Neural-network predictions for materials that may not exist:

Pd2AsGa2 in C2/m; ML-DFT-r2SCAN; electronic DOS at the Fermi energy: 0.273 per eV per atom
Cs2SnTe3 in Cmce; ML-r2SCAN with spin–orbit coupling; valence-band spin-splitting energy: 0.00 meV
GaAsO3 in P21/m; ML-r2SCAN+U shifted to the HSE06 gap; ideal solar cell efficiency for a 0.5 μm thick absorber with direct absorption only: 0.1 %
YMnMg3B in P6/mmm; ML-DFT-r2SCAN; transverse speed of sound: 3.55 km/s